| compound | symmetry | system | functional | remark | (0/+) defect level above the top of the valence band [eV] |
|---|---|---|---|---|---|
| rhombohedral CaSc₂TiO₆ | R3 | La_{Ca} center | ML-hybrid DFT (HSE06) | further charges may be stable | 4.23 |
| Ruddlesden–Popper Ba₃Zr₂O₇ | - | La_{Ba} center | ML-hybrid DFT (HSE06) | further charges may be stable | 4.72 |